These calculated values have been blurred a little, so none is exact

* bixbyite indium sesquioxide in Ia-3, Mg_In-Mg_In pair: approximate HSE06 (remark: the host may rearrange around Mg_In–Mg_In(+1); the host may rearrange around Mg_In(+1)) Eb ((Mg_In–Mg_In)^{+} from Mg_In^{0} + Mg_In^{+}, isolated defects minus complex) 1.63 eV